# Neural-network predictions for materials that may not exist

1. Li2InWO6 (P1): ML-DFT-HSE06 electronic permittivity 4.53
2. BaLuCuFeO5 (P4mm): ML-DFT-HSE06 electronic permittivity 4.76